amorphous Sn10Nb76Se14 | ML-r²SCAN+rVV10 (remark: a learned potential made the glass) | E: 115 GPa
Y$_2$Te$_4$O$_{11}$ in C2/c | ML-PBE0 | electronic part of the relative permittivity (ε$_{el}$): 4.05
glassy P$_{65}$Se$_{24}$Zr$_{11}$ | ML-r²SCAN with HSE06's shift (remark: a learned potential made the glass; this method failed a lab check) | predicted Tauc gap: 1.43 eV
Mg$_7$Zn$_2$As$_2$Se$_6$ in Pa$\bar{3}$ | ML-r2SCAN | r2SCAN-calculated ε$_{inf}$: 5.97
TaAgIrGa in I$\bar{4}$m2 | ML-r2SCAN | shear modulus μ: 49 GPa
Mg$_5$P$_2$ in Ibam, P and Mg on each other's sites, charge: 0 | ML-r2SCAN | antisite pair formation energy (nearby sites): 2.50 eV
Zn$_3$SiAs$_2$S$_2$ in P$\bar{4}$m2, (115) surface plane, from the bulk band edges | ML-r2SCAN | E$_{vac}$ − E$_{VBM}$: 5.37 eV
TaFeSn in F$\bar{4}$3m, (210) surface plane | ML-r2SCAN | vacuum work function: 4.14 eV
NbN on GaN(000-1) | ML-r2SCAN | interfacial energy γ: 0.01 J/m²
Ba$_{12}$Sr$_3$CaTi$_{16}$O$_{48}$ in I4mm | ML-HSE06 | predicted E$_{gap}$: 3.42 eV
glassy Nb$_{0.53}$Y$_{0.32}$Ta$_{0.15}$O$_{2.18}$ | ML-r²SCAN+rVV10 (remark: a learned potential made the glass) | formation energy per atom: -3.21 eV/atom
Sr$_2$Si(100) with a W$_5$Si$_3$(101) overlayer | ML-r²SCAN+rVV10 (remark: this method failed a lab check) | ideal work of separation: 2.01 J/m²
NiTc$_2$O$_8$ in P$\bar{3}$m1 | ML-r²SCAN+U+rVV10 | shear modulus μ: 21.5 GPa
Zn$_5$V$_3$O$_{12}$F in P6$_3$/m, F-on-O antisite defect (F$_{O}$) | ML-r²SCAN with HSE06 band edges (remark: further charges may be stable) | transition level ε(+1/0) measured from the VBM: 3.07 eV
Lu2Pt2O7 in Fd-3m, temperature: 300 | ML-r2SCAN | Tr(κ$_L$)/3 of the isotopically pure material at 300 K (BTE, r2SCAN functional): 14.8 W m-1 K-1
Ti2Pt2InSb in Cmcm, at 300 K | ML-r2SCAN | isotope-pure lattice thermal conductivity (LTC): 8.3 W m-1 K-1
Ti(0001) on Y2SiO5(−111) (X2 oxyorthosilicate structure) | ML-r²SCAN+rVV10 with HSE06 band edges | n-SBH: 1.91 eV
Ca$_3$Cu$_2$Ir$_6$Pd$_8$Au in P$\bar{6}$ | ML-r2SCAN | shear modulus μ: 57 GPa
glassy La$_{0.39}$Al$_{0.28}$Ta$_{0.26}$Si$_{0.07}$O$_{1.795}$ | an ML model of a learned potential | mass density ρ$_m$: 5.86 g/cm^3
RhSi$_3$ in R$\bar{3}$m, (11$\bar{2}$3) surface plane | ML-r²SCAN+rVV10 | surface energy γ: 1.25 J/m²
ErPt2 on AlP(001) | ML-r2SCAN | interfacial energy γ: 0.51 J/m²
BaBi$_2$Nb$_2$O$_9$ in P2$_1$2$_1$2$_1$, (010) surface plane | ML-r2SCAN | E$_{vac}$ − E$_{VBM}$: 6.29 eV
Na$_2$SrGeS$_4$ in I$\bar{4}$2m, (116) surface plane | ML-r2SCAN | surface energy γ: 0.47 J/m²
PrAlO$_3$(11$\bar{2}$0)/Bi$_2$TeO$_6$(010) stack | ML-r²SCAN+rVV10 with HSE06 band edges (remark: 4f levels left out) | valence-band offset (PrAlO$_3$ minus Bi$_2$TeO$_6$): -0.01 eV
Hf$_7$PdCl$_{12}$O$_4$ in C2/m | ML-r²SCAN+rVV10 | hole effective mass: 2.81 m_0
SrZnO$_2$ in P3$_1$21 | ML-r²SCAN+rVV10 | ε(0): 12.8
Sc$_3$Fe in Pm$\bar{3}$n | ML-r2SCAN | plasma energy: 1.92 eV
glassy As$_9$Ge$_{35}$Si$_{22}$Te$_{34}$ | ML-r²SCAN with HSE06's shift (remark: a learned potential made the glass; this method failed a lab check) | predicted Tauc gap: 0.59 eV
amorphous Si20Se67Zn13 | ML-r²SCAN+rVV10 (remark: a learned potential made the glass) | material density: 3.77 g/cm^3
glassy Si$_{0.48}$Y$_{0.39}$Al$_{0.13}$O$_x$N$_y$ (N/(N+O) = 0.32) | ML-HSE06 (remark: a learned potential made the glass) | predicted energy gap including band tails: 4.41 eV
GeF2 in P42/mnm, (101) surface | ML-r2SCAN | E$_{vac}$ − E$_{VBM}$: 6.41 eV
Mg$_4$Ta$_6$Sm$_6$InGeC$_9$ in Cm, (100) surface plane | ML-RPBE | RPBE-calculated hydrogen adsorption energy ΔE_H*: -0.67 eV